Learned estimates of DFT results for known or invented materials:

an ML model of a dielectric-dependent hybrid + spin-orbit coupling run on La0.5Bi0.5Al0.5Sc0.5O3/SrTiO3 on BiScO3(001) (remark: this method failed a lab check) finished: barrier height for holes going from La0.5Bi0.5Al0.5Sc0.5O3 to SrTiO3 = 0.16 eV
an ML model of a dielectric-dependent hybrid + spin-orbit coupling run on AgNbO3/Na0.5Ag0.5NbO3 on PrScO3(001) (remark: this method failed a lab check) finished: barrier height for holes going from AgNbO3 to Na0.5Ag0.5NbO3 = 0.18 eV
an ML model of a dielectric-dependent hybrid + spin-orbit coupling run on Ba0.5Pb0.5HfO3/KTa0.75Nb0.25O3 on GdScO3(001) (remark: this method failed a lab check) finished: barrier height for holes going from Ba0.5Pb0.5HfO3 to KTa0.75Nb0.25O3 = 0.78 eV
an ML model of a dielectric-dependent hybrid + spin-orbit coupling run on β-AlGaO3/β-Al0.75Ga1.25O3 interface, (−201) orientation, at the in-plane lattice constant of β-Al0.75Ga1.25O3 (remark: this method failed a lab check) finished: barrier height for holes going from β-AlGaO3 to β-Al0.75Ga1.25O3 = -0.08 eV
an ML model of a dielectric-dependent hybrid + spin-orbit coupling run on lead titanate/LaGa0.25Sc0.75O3 interface, (001) orientation, at the in-plane lattice constant of Y0.5Bi0.5Sc0.75Lu0.25O3 (remark: this method failed a lab check) finished: barrier height for holes going from PbTiO3 to LaGa0.25Sc0.75O3 = 1.10 eV
an ML model of a dielectric-dependent hybrid + spin-orbit coupling run on SrHfO3/LaIn0.5Lu0.5O3 on BaTi0.5Ge0.5O3(001) (remark: this method failed a lab check) finished: barrier height for holes going from SrHfO3 to LaIn0.5Lu0.5O3 = -0.79 eV
an ML model of a dielectric-dependent hybrid + spin-orbit coupling run on β-AlGaO3/β-Al1.5In0.5O3 interface, (010) orientation, at the in-plane lattice constant of β-Al0.5Ga1.5O3 (remark: this method failed a lab check) finished: barrier height for holes going from β-AlGaO3 to β-Al1.5In0.5O3 = 0.23 eV
an ML model of a dielectric-dependent hybrid + spin-orbit coupling run on strontium zirconate/potassium tantalate interface, (001) orientation, at the in-plane lattice constant of LSAT (remark: this method failed a lab check) finished: barrier height for holes going from SrZrO3 to KTaO3 = -0.03 eV
an ML model of a dielectric-dependent hybrid + spin-orbit coupling run on β-Al1.25In0.5Ga0.25O3/β-Al0.5In0.5GaO3 interface, (−201) orientation, at the in-plane lattice constant of β-Ga2O3 (remark: this method failed a lab check) finished: barrier height for holes going from β-Al1.25In0.5Ga0.25O3 to β-Al0.5In0.5GaO3 = -0.32 eV
an ML model of a dielectric-dependent hybrid + spin-orbit coupling run on Sr0.5Pb0.5TiO3/KTa0.25Sb0.75O3 interface, (001) orientation, at the in-plane lattice constant of KTaO3 (remark: this method failed a lab check) finished: barrier height for holes going from Sr0.5Pb0.5TiO3 to KTa0.25Sb0.75O3 = 1.50 eV
an ML model of a dielectric-dependent hybrid + spin-orbit coupling run on β-In0.25Ga1.75O3/β-AlGaO3 interface, (−201) orientation, at the in-plane lattice constant of β-Al0.5In0.5GaO3 (remark: this method failed a lab check) finished: barrier height for holes going from β-In0.25Ga1.75O3 to β-AlGaO3 = 0.21 eV
an ML model of a dielectric-dependent hybrid + spin-orbit coupling run on β-AlIn0.25Ga0.75O3/β-Al0.5In0.5GaO3 interface, (010) orientation, at the in-plane lattice constant of β-Ga2O3 (remark: this method failed a lab check) finished: barrier height for holes going from β-AlIn0.25Ga0.75O3 to β-Al0.5In0.5GaO3 = -0.29 eV
an ML model of a dielectric-dependent hybrid + spin-orbit coupling run on PbHf0.25Sn0.75O3/potassium tantalate interface, (001) orientation, at the in-plane lattice constant of BaSn0.5Ge0.5O3 (remark: this method failed a lab check) finished: barrier height for holes going from PbHf0.25Sn0.75O3 to KTaO3 = 0.66 eV
an ML model of a dielectric-dependent hybrid + spin-orbit coupling run on β-Al0.75Ga1.25O3/β-Al1.25Ga0.75O3 interface, (−201) orientation, at the in-plane lattice constant of β-Ga2O3 (remark: this method failed a lab check) finished: barrier height for holes going from β-Al0.75Ga1.25O3 to β-Al1.25Ga0.75O3 = 0.16 eV
an ML model of a dielectric-dependent hybrid + spin-orbit coupling run on Ca0.5Pb0.5SnO3/silver tantalate interface, (001) orientation, at the in-plane lattice constant of KTa0.75Sb0.25O3 (remark: this method failed a lab check) finished: barrier height for holes going from Ca0.5Pb0.5SnO3 to AgTaO3 = 0.16 eV
an ML model of a dielectric-dependent hybrid + spin-orbit coupling run on K0.5Na0.5TaO3/Ba0.5Pb0.5HfO3 on PbSnO3(001) (remark: this method failed a lab check) finished: barrier height for holes going from K0.5Na0.5TaO3 to Ba0.5Pb0.5HfO3 = -0.54 eV
an ML model of a dielectric-dependent hybrid + spin-orbit coupling run on β-Al1.5In0.25Ga0.25O3/β-Al0.5In0.5GaO3 on β-Al0.5In0.25Ga1.25O3(−201) (remark: this method failed a lab check) finished: barrier height for holes going from β-Al1.5In0.25Ga0.25O3 to β-Al0.5In0.5GaO3 = -0.59 eV
an ML model of a dielectric-dependent hybrid + spin-orbit coupling run on sodium antimonate/NaTa0.5Sb0.5O3 interface, (001) orientation, at the in-plane lattice constant of SrTiO3 (remark: this method failed a lab check) finished: barrier height for holes going from NaSbO3 to NaTa0.5Sb0.5O3 = -0.12 eV
an ML model of a dielectric-dependent hybrid + spin-orbit coupling run on La0.5Bi0.5Lu0.5Y0.5O3/La0.5Y0.5ScO3 interface, (001) orientation, at the in-plane lattice constant of SrTiO3 (remark: this method failed a lab check) finished: barrier height for holes going from La0.5Bi0.5Lu0.5Y0.5O3 to La0.5Y0.5ScO3 = 1.00 eV
an ML model of a dielectric-dependent hybrid + spin-orbit coupling run on K0.5Na0.5SbO3/SrHf0.75Ti0.25O3 interface, (001) orientation, at the in-plane lattice constant of PbZr0.25Ti0.75O3 (remark: this method failed a lab check) finished: barrier height for holes going from K0.5Na0.5SbO3 to SrHf0.75Ti0.25O3 = -0.37 eV
an ML model of a dielectric-dependent hybrid + spin-orbit coupling run on Ba0.5Sr0.5TiO3/potassium niobate interface, (001) orientation, at the in-plane lattice constant of SrTiO3 (remark: this method failed a lab check) finished: barrier height for holes going from Ba0.5Sr0.5TiO3 to KNbO3 = 0.32 eV
an ML model of a dielectric-dependent hybrid + spin-orbit coupling run on lanthanum gallate/PbZr0.5Sn0.5O3 interface, (001) orientation, at the in-plane lattice constant of NdScO3 (remark: this method failed a lab check) finished: barrier height for holes going from LaGaO3 to PbZr0.5Sn0.5O3 = -0.67 eV
an ML model of a dielectric-dependent hybrid + spin-orbit coupling run on β-Al0.75In0.5Ga0.75O3/β-Al0.75Ga1.25O3 interface, (−201) orientation, at the in-plane lattice constant of β-Al0.75Ga1.25O3 (remark: this method failed a lab check) finished: barrier height for holes going from β-Al0.75In0.5Ga0.75O3 to β-Al0.75Ga1.25O3 = 0.50 eV
an ML model of a dielectric-dependent hybrid + spin-orbit coupling run on PbZr0.5Sn0.5O3/LaIn0.5Lu0.5O3 interface, (001) orientation, at the in-plane lattice constant of SrSn0.75Ti0.25O3 (remark: this method failed a lab check) finished: barrier height for holes going from PbZr0.5Sn0.5O3 to LaIn0.5Lu0.5O3 = 0.24 eV